Approximate values from a learned model for materials that may not exist (not calculations):

With ML-r2SCAN meta-GGA, we obtain for Be2OS [Pmmn, orthorhombic] (300 K) a lattice thermal diffusivity of 18 mm²/s.